Estimates for ideal, clean interfaces

Within surrogate r²SCAN+rVV10, Tl(0001) on top of Ta-ended Ta2N(0001) (ε-Fe2N type) (remark: this method has passed no lab check, and failed one on pairs that react) is found to have a separation work of 2.33 J m-2.